Surrogate-model predictions for possibly hypothetical materials (not simulated directly).

VCoSi contact to Si(110) by ML-DFT-r2SCAN => specific interfacial energy 1.51 J/m^2